Estimates, from a fitted model

Columns: ML-estimated band gap energy [electronvolts]; ML-estimated enthalpy of formation [eV/atom]; ML-estimated thermal conductivity [W/(m K)]
RbLu(SeO<sub>4</sub>)<sub>2</sub> is 4.80, -1.77, 2.11
ErIn2.1Bi0.9S6 is 1.37, -1.00, 0.71
Cs<sub>0.75</sub>Rb<sub>0.25</sub>Er<sub>2</sub>Ag<sub>3</sub>Te<sub>5</sub> is 1.27, -0.97, 0.51
Ag<sub>2</sub>CdSi<sub>0.03</sub>Ge<sub>0.97</sub>S<sub>4</sub> is 2.30, -0.44, 0.63
Zn<sub>0.7</sub>Mn<sub>0.3</sub>Se (F-43m) is 2.86, -0.86, 4.02
As<sub>0.27</sub>KO<sub>12</sub>P<sub>2.73</sub>Zr<sub>2</sub> is 5.36, -2.97, 3.24
EuCd4Al3O10 is 3.17, -2.50, 3.54
LaFeGe<sub>2</sub>O<sub>7</sub> is 2.71, -2.36, 3.25
GaGe0.95Sn0.05Te3 is 0.90, -0.27, 0.90
SnTe<sub>0.08</sub>Se<sub>1.92</sub> is 1.11, -0.41, 3.70
KMg<sub>2</sub>B<sub>3</sub>O<sub>7</sub> is 6.44, -2.82, 3.21
Sr<sub>2</sub>Cu<sub>1.95</sub>Ag<sub>0.05</sub>ZrS<sub>5</sub> is 1.50, -1.63, 0.96
C<sub>5</sub>H<sub>3</sub>F<sub>2</sub>S<sub>0.1</sub>O<sub>1.9</sub> is 3.50, -0.59, 2.19
La2Zr2S7 is 1.62, -2.15, 1.08
Na<sub>0.9</sub>Li<sub>0.1</sub>N<sub>3</sub> is 4.94, 0.06, 2.48
Y<sub>4</sub>GaSb<sub>0.95</sub>As<sub>0.05</sub>S<sub>9</sub> is 2.12, -1.75, 0.97
Mn<sub>0.299</sub>Fe<sub>2.266</sub>Ca<sub>0.4</sub>O<sub>4</sub> is 1.69, -1.96, 5.1
Ba0.7Cd0.3Se is 2.64, -1.85, 0.96
Ce1.4Gd0.6O3 is 2.69, -3.78, 2.57
Fe3Au7BrO13 is 1.25, -0.63, 3.89
H<sub>2</sub>PbAgSO<sub>3</sub>F is 3.39, -1.14, 0.57
NaSbP2Se6 is 1.89, -0.39, 0.95
Na<sub>5</sub>Mg<sub>3</sub>Cd<sub>3</sub>Ge<sub>7</sub>As<sub>15</sub> is 1.21, -0.31, 1.34
Cs<sub>3</sub>Bi<sub>6</sub>S<sub>10</sub>I is 1.13, -0.65, 0.425
Cu<sub>2</sub>Sn<sub>0.24</sub>Ge<sub>0.76</sub>ZnSe<sub>4</sub> is 1.25, -0.46, 2.73
Cs<sub>2</sub>SeF<sub>6</sub> is 5.10, -2.35, 0.69
Cd<sub>0.5</sub>Zn<sub>0.5</sub>S<sub>0.36</sub>Se<sub>0.64</sub> is 2.34, -0.82, 3.34
Sm<sub>0.97</sub>Nd<sub>0.03</sub>N is 1.33, -1.73, 4.50
Ca<sub>2</sub>ZnSO<sub>6</sub> is 5.86, -2.53, 2.03
Cs<sub>2</sub>Cd<sub>3</sub>I<sub>8</sub> is 3.29, -1.04, 0.327
Bi<sub>2</sub>GdS<sub>4</sub>Br (P4/mmm) is 1.39, -1.07, 0.67
AgCsO3Sn is 2.66, -1.42, 1.21